orthorhombic Al2ZnCu2RhZr3 (Amm2) / ML-DFT-r2SCAN / average sound velocity: 3.25 km/s
La3Sr4Y5 (P-1) / ML-DFT-r2SCAN / average sound velocity: 2.02 km/s
trigonal ordered GeSb0.5As1.5 (P3m1) / ML-r²SCAN+rVV10 / average sound velocity: 2.26 km/s
rhombohedral Pt12OsNiV4 (R-3m) / ML-DFT-r2SCAN / average sound velocity: 2.79 km/s
orthorhombic WCs2Se4 (Pnma) / ML-r²SCAN+rVV10 / average sound velocity: 1.46 km/s
cubic Ca3Sr3PoS20 (P213) / ML-DFT-r2SCAN / average sound velocity: 2.47 km/s
cubic GaCo6Cr (Fm-3m) / ML-DFT-r2SCAN / average sound velocity: 3.19 km/s
triclinic Ba3V2O18As4 (P-1) / ML-DFT-r2SCAN / average sound velocity: 2.74 km/s
monoclinic Rh2Fe2Ba (P21/c) / ML-DFT-r2SCAN / average sound velocity: 2.18 km/s
tetragonal Bi4Co6Fe3Al5Ti4 (P4/mmm) / ML-DFT-r2SCAN / average sound velocity: 2.80 km/s
Cs2Zn2O3 (P21/c) / ML-DFT-r2SCAN / average sound velocity: 2.16 km/s
CaRhZn (Imma) / ML-DFT-r2SCAN / average sound velocity: 2.74 km/s
tetragonal Ga2AuNiCa (P4/nmm) / ML-DFT-r2SCAN / average sound velocity: 2.04 km/s
Pd3Ni4Ag2 (C2/m) / ML-DFT-r2SCAN / average sound velocity: 2.55 km/s
triclinic PtMoMn2Sc2HfO11 (P-1) / ML-DFT-r2SCAN / average sound velocity: 3.62 km/s
hexagonal Tl3NiPt2Y3 (P-62m) / ML-DFT-r2SCAN / average sound velocity: 2.02 km/s
orthorhombic BiAs3O9 (Pbcn) / ML-DFT-r2SCAN / average sound velocity: 3.14 km/s
tetragonal Sn2InPd4Sb (I4/mmm) / ML-DFT-r2SCAN / average sound velocity: 1.93 km/s
tetragonal Sc4Zr8O (P-4m2) / ML-DFT-r2SCAN / average sound velocity: 3.16 km/s
LiMgIn2Se4 (Fmm2) / ML-r²SCAN+rVV10 / average sound velocity: 1.95 km/s
triclinic Al3ScSr2 (P1) / ML-DFT-r2SCAN / average sound velocity: 3.31 km/s
tetragonal Rh5MoNb5Mn5 (P4/mmm) / ML-DFT-r2SCAN / average sound velocity: 3.16 km/s
tetragonal Ga8Al8Si2B6O37 (P42/mcm) / ML-DFT-r2SCAN / average sound velocity: 5.71 km/s
(NH4)2Ag2Rh2P4O16(OH)2 (P-1) / ML-DFT-r2SCAN / average sound velocity: 2.84 km/s
triclinic NiSbMoO6 (P1) / ML-r²SCAN+U / average sound velocity: 4.17 km/s
Be6V3Co2Pt4W9 (Cmmm) / ML-DFT-r2SCAN / average sound velocity: 3.29 km/s
orthorhombic PtMg2Sc (Cmcm) / ML-DFT-r2SCAN / average sound velocity: 2.46 km/s
PuNi2Rh2 (P4/nmm) / ML-DFT-r2SCAN / average sound velocity: 2.44 km/s
tetragonal Fe9Cr3Al2Ta12Yb (P4) / ML-DFT-r2SCAN / average sound velocity: 3.02 km/s
orthorhombic Ta8AsS (Immm) / ML-r²SCAN+rVV10 / average sound velocity: 2.39 km/s
orthorhombic Co3InSbSe9 (Pnnm) / ML-DFT-r2SCAN / average sound velocity: 2.73 km/s
tetragonal AlCu4Sc5 (P4/mmm) / ML-DFT-r2SCAN / average sound velocity: 3.44 km/s